Machine-learning estimates for possibly hypothetical materials:

At the ML-r²SCAN level, Ti alloyed with Ir (T = 600 K) shows a grain boundary segregation free energy of -0.53 eV.